Mg3BeSe4 (I-42m, No. 121) by ML-r2SCAN+rVV10 => shear modulus G 22.7 GPa